# ML estimates for possibly hypothetical materials

Compound & Symmetry & Method & Electron band mass [m_0] \\
\hline
MoWO3 & P21/c & ML-r2SCAN+U & 2.38 \\
LiTiTaO5 & C2/c & ML-r2SCAN & 1.37 \\